Estimates for ideal, clean interfaces

Pm-3m ErMg(110) on I-42d AgInSe2(101); ML-predicted r2SCAN+rVV10 (remark: this method failed a lab check: work of separation); work of separation W_sep 2.1 J m-2
P6/mmm ScB2(10-11) on C2/m CuAl(11-2); ML-predicted r2SCAN+rVV10; work of separation W_sep 3 J m-2
hexagonal NbN (10-10)/orthorhombic Li2PdO2 (011) interface; ML-predicted r2SCAN+rVV10 (remark: this method failed a lab check: work of separation); work of separation W_sep 0.9 J m-2
Na (110) bonded to matlockite-type LaOBr (001); ML-predicted r2SCAN+rVV10 (remark: this method failed a lab check: a work of adhesion's change between two substrates); work of separation W_sep 0.3 J m-2